Y₄SiTeSe₂ (space group P2/m, #10) by ML-r²SCAN+rVV10 → cohesion energy 5.49 eV/atom
ZnGaAl4As5Te (space group Pmc21) by ML-r2SCAN meta-GGA → cohesion energy 3.48 eV/atom
Y2Ni2B2CO (space group P4mm) by ML-r2SCAN meta-GGA → cohesion energy 6.26 eV/atom
ordered Cu₃ZrSe₀.₅Te₃.₅ (space group R3m, #160) by ML-r²SCAN+rVV10 → cohesion energy 4.05 eV/atom
olivine-type Mg₂GeS₄ by ML-r2SCAN meta-GGA → cohesion energy 3.87 eV/atom
ordered Hf₁.₇₅Ti₀.₂₅CN₄ (space group P3m1, #156) by ML-r2SCAN meta-GGA → cohesion energy 6.83 eV/atom
Sc₂CrTe₄ (space group C2/m, #12) by ML-r2SCAN meta-GGA → cohesion energy 4.06 eV/atom
Tc2PdPt8 (space group P-3m1) by ML-r2SCAN meta-GGA → cohesion energy 5.77 eV/atom
In₃Cr₅Ca₅O₁₇ (space group R3̄m, #166) by ML-r2SCAN meta-GGA → cohesion energy 5.37 eV/atom
AgIn₃Nb₁₂ (space group Pmmm, #47) by ML-r2SCAN meta-GGA → cohesion energy 5.45 eV/atom
Au₃PtMg (space group P3m1, #156) by ML-r2SCAN meta-GGA → cohesion energy 3.83 eV/atom
CsGeSe₃ (space group Cc, #9) by ML-r²SCAN+rVV10 → cohesion energy 3.33 eV/atom